These calculated values have been blurred a little, so none is exact.

Using approximate DFT-r2SCAN, we find that the energy relative to the main interface site (in place of Si, in the first atomic layer of Si) for Se replacing Ge or Si at the interface between Si₀.₇₅Ge₀.₂₅ and the Si(110) substrate (1.19 × 10¹⁴ atoms per square centimeter) (remark: the alloy is an ordered stand-in) is about 0.1 eV.
For N on C's site next to interstitial C in C (Fd-3m), the approximate DFT-r2SCAN transition level above valence band (+1/0) is 0.3 eV.
Method: approximate DFT-HSE06; property: metastable transition level below conduction band (0/-1); structure: Si at the Y position paired with H at an interstitial site (Si_Y–Hᵢ) in cubic O₃Y₂; value: about 0.6 eV.
The approximate dielectric-dependent hybrid + SOC functional places the hole barrier from the first layer into the second for CaZrO₃/KNbO₃ on a (001) CaZrO₃ substrate at about -0.5 eV.
Using approximate DFT-r2SCAN, we find that the top of the highest hop in which the guest moves for S migration by the vacancy mechanism in BeO (P63mc, wurtzite, on O's site, paired with a vacancy of O, charge 0) (remark: At the highest saddle the closed shell isn't the lowest electronic state) is 5.21 eV.
For P incorporated on the As sublattice at the In₀.₅Al₀.₅As-on-In₀.₅Ga₀.₅As(001) interface (1.44 × 10¹⁴ atoms per square centimeter), the shift of the band offsets (In0.5Al0.5As less In0.5Ga0.5As) expected from approximate DFT-r2SCAN is about 0.0 eV.
The unrelaxed work of separation for Sn3Ta on amorphous ZrO2 (remark: a learned potential made the glass), according to approximate DFT-r2SCAN, is about 0.4 J/m².
The approximate DFT-r2SCAN result for the lowest energy found relative to the nearest pair (charge 0, 4.81 Å apart) of F at the O position paired with N at the O position (FO–NO) in monoclinic HfO₂ (P2₁/c, #14) is about 0.19 eV.
